| Crystal | Space group | Case | Method | Remark | Result |
|---|---|---|---|---|---|
| Ba4Sr2Bi3Nb3O18 | P-3m1 | - | ML-HSE06 | - | predicted energy gap 2.93 eV |
| rhombohedral AlMn₃Si₄(011̄2) surface | R3, rhombohedral | - | ML-r2SCAN | - | specific surface energy 1.80 J/m2 |
| γ-LiAlO2-structured LiAlO₂ (100)–W (110) interface | - | - | ML-r²SCAN+rVV10 with HSE06 band edges | - | electron barrier height 2.28 eV |
| Ti-terminated 211 MAX-structured Ti₂AlC (0001)–Sr (111) interface | - | - | ML-r²SCAN+rVV10 | this method failed a lab check | W_sep 1.94 J/m2 |
| orthorhombic FeSSe | Pmn2₁, orthorhombic | - | ML-r2SCAN | - | me* 1.47 m0 |
| amorphous AlO₀.₉₁N₀.₃₉–GaN interface | - | - | ML-r²SCAN with hybrid band edges | a learned potential made the glass; this method failed a lab check | conduction band offset of Al₁O₀.₉₁N₀.₃₉ with respect to GaN 1.99 eV |
| orthorhombic AlAuS₂ | Cmme, orthorhombic | - | ML-r²SCAN+rVV10 | - | me* 0.41 m0 |
| AlGe2PS2 | I-4m2 | (116) surface, from the bulk band edges | ML-HSE06 | - | ionization potential (IP) 5.38 eV |
| amorphous Ba₂In₂O₅–InGaAs₂ interface | - | - | ML-r²SCAN with hybrid band edges | a learned potential made the glass; this method failed a lab check | conduction band offset of Ba₂In₂O₅ with respect to InGaAs₂ 0.94 eV |
| RhCuGa2 | P21 | neutral Ga vacancy, Ga-rich | ML-r²SCAN+rVV10 | - | E_f 1.54 eV |
| Re in contact with Si (001) | - | - | ML-r2SCAN | - | interfacial energy 1.08 J/m2 |
| K3CuIn4Se8 | P21 | - | ML-r²SCAN+rVV10 | - | hole mass 2.33 m0 |